Estimated by a model fitted to DFT

{"compound": "YOF", "space_group": "R-3m", "system": "As migration by the interstitial mechanism, rhombohedral, charge +1", "method": "ML-DFT-HSE06", "migration barrier [eV]": 1.55}
{"compound": "zinc-blende ZnS", "space_group": "F-43m", "system": "Mo_{i} migration, 2+ charge state", "method": "ML-DFT-HSE06", "migration barrier [eV]": 1.19}
{"compound": "hcp cobalt metal", "space_group": "P63/mmc", "system": "N_{i} migration", "method": "ML-estimated DFT-r2SCAN", "migration barrier [eV]": 1.07}
{"compound": "bulk 2H-tungsten(IV) sulfide", "space_group": "P63/mmc", "system": "Cl_{i} migration, 1- charge state", "method": "ML-predicted DFT-HSE06", "migration barrier [eV]": 1.15}
{"compound": "tetragonal tin(II) oxide", "space_group": "P4/nmm", "system": "Nb_{i} migration, 3+ charge state", "method": "ML-predicted DFT-r2SCAN", "migration barrier [eV]": 1.24}
{"compound": "La2O3", "space_group": "P-3m1", "system": "P migration by the vacancy mechanism, hexagonal, on O's site, paired with a vacancy of O, charge +3", "method": "ML-DFT-r2SCAN", "migration barrier [eV]": 1.44}
{"compound": "cuprite dicopper oxide", "space_group": "Pn-3m", "system": "Mn_{i} migration, 1+ charge state", "method": "ML-estimated DFT-r2SCAN", "migration barrier [eV]": 0.55}
{"compound": "zinc-blende gallium monophosphide", "space_group": "F-43m", "system": "diffusion of Ga-site Cd via Ga vacancies, 4- charge state", "method": "ML-predicted DFT-HSE06", "migration barrier [eV]": 2.14}